Estimates, from a fitted model

# ML-estimated resistivity [μΩ cm]; ML-estimated polycrystalline bulk modulus [gigapascals]
NaOs2S6, 257 62
Hf2InO, 69 150
Bi0.56Sb0.44, 77 36
ZrCo0.098H1.862, 57 110
NbBi, 218 90
Sr3Sb, 114 26
BaBi2, 134 37
PdAs, 44.5 120